Estimates, from a fitted model

ML-estimated bulk modulus B [gigapascals]:
Bi₃TeBr 33
BaO₃ 60
P₀.₉₆Si₀.₀₄ 28
Zr₄Ta₂O 150
SbTeBr 23
Fe₁₁.₆₁Se₁.₃₉ 130
K8Ta6S19 33
GaH [Fm-3m] 29
Gd2TeF4 77
Tm₂Be₂Ge₂O₉ 160
Ni₀.₈Au₀.₂ 180
MgSeO₄ 62
cubic CeMn₂ [No. 227] 70
KYMo3O8 150
SrCa3O 31
Ba₃ErMg₂O₉ 110
OsI2 26
Mn₁₀Al₃GaCu 120
MnTl3 40
Bi₂Se₄S₁₁ 18
Sr₂LuB₆Rh 120
NaCr(TiO₃)₂ 140
MnF4 19
Cd(SbSe2)2 32
TbGePd 110
V₁₅H₄Sr₂O₆Se₂ 150
CsCBr₂ 12
Ni₀.₉Co₀.₁ 190
Tl6FeSb2Se4S3 25
Eu₃CrCu₆P₇ 90
GaVO₄ 110
Sr₂Ca(AlO₃)₂ 120